Estimates only: a machine-learned model predicted what each named method would give, and no value below is a calculation or measurement. Some random noise has been added.

The ML-predicted r2SCAN+rVV10 work of separation (relaxed, with the impurity staying on whichever surface gives the lower energy) for the Cd(0001)/B-ended Mo2B(001) (CuAl2 structure) stack with 4.1 atoms/nm² of F between the layers (remark: this method has passed no lab check, and failed one on pairs that react) is 1.6 J/m2.
We report the ML-predicted r2SCAN+rVV10 separation energy per unit area (after relaxation, impurity kept on the side that minimizes the energy) for an interface holding 8.0e14 C atoms per square centimetre between TiN(001) and MgTiO3(10-14) (ilmenite structure) (remark: this method failed a lab check: a work of adhesion's change between two substrates) as 0.96 J/m2.
Question: For a film of CuPd(110) on zircon-type YVO4(100) with a sheet density of 1.1e15 O atoms per cm² at the interface (remark: this method failed a lab check: a work of adhesion's change between two substrates), what is the work of separation (relaxed, with the impurity staying on whichever surface gives the lower energy) in ML-predicted r2SCAN+rVV10? Answer: 0.5 J/m2.
Based on ML-predicted r2SCAN+rVV10, the film-substrate work of separation (including relaxation, with the impurity remaining on the surface where it is more stable) for Cu(001)/SiO2(101) (α-cristobalite structure) with H at 4.9 atoms per nm² between film and substrate (remark: this method failed a lab check: a work of adhesion's change between two substrates) is estimated at 0.4 J/m2.
The interfacial work of separation obtained with ML-predicted r2SCAN+rVV10 for an interface holding N at 0.50 monolayer coverage between W(110) and Hf-ended HfB2(0001) (aluminium diboride structure) (remark: this method has passed no lab check, and failed one on pairs that react) is 4.3 J/m2.
The ML-predicted r2SCAN result for the relaxed film-substrate work of separation of the Nb(110)/MgO(001) (rock salt structure) interface after the addition of 7.1 atoms/nm² of S (remark: not checked against measurements) is about 0.5 J/m2.
Next is Ru(0001) on Ga-ended 211 MAX-type Ti2GaC(0001) with C at a dose of 8.8e14 cm^-2 where the two meet (remark: not checked against measurements), where ML-predicted r2SCAN puts the work of adhesion (energy per area to part the interface into relaxed surfaces, leaving the impurity where the energy is lower) at about 2.8 J/m2.
Entry for an overlayer of TiN(001) on HfO2(111) (baddeleyite structure) with O at 1/2 monolayer coverage at the buried interface (remark: this method failed a lab check: a work of adhesion's change between two substrates): ML-predicted r2SCAN+rVV10 relaxed work of separation = about 0.98 J/m2.
Within the ML-predicted r2SCAN+rVV10 approximation, the work of separation after relaxation for a film of Ba(110) on Ta2C(01-11) (anti-CdI2 structure) with a sheet density of 1.4e15 H atoms per cm² at the interface (remark: this method has passed no lab check, and failed one on pairs that react) takes the value 2.1 J/m2.
The ML-predicted r2SCAN data give the film-substrate work of separation (including relaxation, with the impurity remaining on the surface where it is more stable) for an overlayer of W(110) on WC-ended W2C(110) (ζ-Fe2N structure) with 0.77 ML of Mn at the buried interface (remark: not checked against measurements) as 4.98 J/m².
Based on ML-predicted r2SCAN, the relaxed film-substrate work of separation for Pt3Sn(111) on O-ended PdCoO2(0001) (delafossite structure) with 0.42 ML of Zr between them (remark: not checked against measurements) is estimated at 2.28 J/m².
According to ML-predicted r2SCAN, the relaxed separation work (lower of the values for leaving the impurity on the film or on the substrate) for a layer of Mo(110) on a substrate of N-ended ε-Fe2N-type Ta2N(11-21) with S at a dose of 2.0e14 cm^-2 sandwiched between them (remark: not checked against measurements) equals about 2.4 J/m2.
Density functional theory with ML-predicted r2SCAN puts the interfacial work of separation (both surfaces relaxed, impurity retained by the one that binds it more strongly) for the Ta(110)/tetragonal zirconia-type ZrO2(001) junction incorporating 9.0 atoms/nm² of S (remark: not checked against measurements) at about 0.3 J/m2.
Property: relaxed film-substrate work of separation; system: a film of In(101) on rock salt-type TaN(110) with Mn at a dose of 4.6e14 cm^-2 at the interface (remark: not checked against measurements); ML-predicted r2SCAN value: 2.3 J/m².
